Learned estimates of DFT results.

ML-r2SCAN+rVV10 on a learned potential's paths run on AlPSeS3 (P1), S migration by the vacancy mechanism, charge: -2, path: the easiest finished: migration barrier = 1.03 eV